Machine-learning estimates, not calculations

* ferroelectric orthorhombic hafnia, H–B defect pair (H_{i}–B_{Hf}): ML-predicted HSE06 binding energy (positive if they attract) (Fermi level at mid-gap) 1.37 eV